Estimates from a network trained on simulations for known or invented materials

BeO2 (Pnma) | ML-r2SCAN | binding energy of the electron polaron 315 meV
CsGdCdS3 (Cmcm) | ML-r2SCAN+rVV10 and r2SCAN | binding energy of the electron polaron 92 meV